Values estimated by a neural network for known or invented materials (not simulated directly):

Within ML-r²SCAN, non-crystalline Al–Mg–O–N (37 at.% Al, 8.1 at.% Mg, 37.3 at.% O and 17.6 at.% N) (remark: a learned potential made the glass) is found to have a formation energy of -2.40 eV/atom. PbF₂(111) (fluorite type) with an Ir(111) overlayer was studied in ML-r2SCAN+rVV10 (remark: this method failed a lab check), where its work of separation equals 0.82 J/m².